Estimated by a model fitted to DFT

A nearest-neighbor pair of Mo replacing an Al atom and a C atom occupying an Al site in α-Al2O3 was studied in estimated HSE06, where its binding energy (positive if they attract) (C_Al(-1) + Mo_Al(0) → C_Al–Mo_Al(-1)) equals 1.64 eV.
Pd on Si's site next to interstitial vanadium (V, which isn't a vacancy) in diamond cubic Si in Fd-3m was studied in ML-predicted DFT-HSE06, where its binding energy (positive if they attract) (Pd_Si(-1) + vanadium_i(0) → Pd_Si–vanadium_i(-1)) equals 1.51 eV.
The Ta_Si-V_Si pair [0] in SiC (3C) was studied in ML-r2SCAN, where its migration barrier equals 4.77 eV.
The V_Hf defect and substitutional As on the Hf site on neighbouring sites in monoclinic HfO2 was studied in estimated HSE06, where its pair binding energy (As_Hf(+1) + v_Hf(-1) → As_Hf–v_Hf(0)) equals 0.93 eV.
Within ML-predicted HSE06, the 1NN complex of the Hf-on-Ga substitution with Ca substituting for Ga in wurtzite GaN (remark: shallow levels aren't counted) is found to have a thermodynamic +1/0 level above the valence band of 0.15 eV.
One Al atom in place of a host Zr atom and the Ni_i defect side by side in monoclinic ZrO2 was studied in ML-estimated HSE06 (remark: shallow levels aren't counted), where its +2/+1 charge-state transition energy above the VBM equals 1.15 eV.